Surrogate-model predictions

crystal; space group; system; method; result
ZB AsGa; -; lithium on the gallium site complexed with silver on the gallium site; ML-estimated hybrid DFT (HSE06); binding energy (neutral pair from neutral constituents, energy cost of separating the pair) 0.53 eV
zinc-blende SZn; No. 216; magnesium on the zinc site complexed with chlorine on the sulfur site; ML-estimated hybrid DFT (HSE06); binding energy (Fermi energy at mid-gap, energy cost of separating the pair) 0.2 eV
zinc-blende SeZn; -; chlorine on the selenium site complexed with calcium on the zinc site; estimated hybrid DFT (HSE06); binding energy ((Ca_Zn–Cl_Se) (q = +1) from Ca_Zn (q = 0) + Cl_Se (q = +1), energy cost of separating the pair) 0.3 eV
indium gallium zinc oxide InGaZnO₄; No. 10; indium vacancy defect complexed with beryllium on the indium site, ordered alloy; ML-estimated hybrid DFT (HSE06); binding energy ((Be_In–Vac_In) (q = 0) from Be_In (q = 0) + Vac_In (q = 0), energy cost of separating the pair) 1.04 eV
diamond cubic Si; Fd-3m; Hf on Si's site next to interstitial Ni; ML-predicted hybrid DFT (HSE06); binding energy (Fermi energy at the valence band edge, energy cost of separating the pair) 0.34 eV
cubic diamond (C); -; interstitial sodium complexed with a substitutional silicon impurity; estimated hybrid DFT (HSE06); binding energy (Fermi energy at the conduction band edge, energy cost of separating the pair) -0.18 eV
monoclinic HfO2; P21/c; Mg on Hf's site next to Re on Hf's site; ML-hybrid DFT (HSE06); binding energy (Fermi energy at mid-gap, energy cost of separating the pair) 0.85 eV
4H-SiC; P63mc; As on C's site next to C on Si's site; surrogate hybrid DFT (HSE06); binding energy ((As_C–C_Si) (q = -1) from As_C (q = +1) + C_Si (q = 0) + 2 e⁻, energy cost of separating the pair) 1.47 eV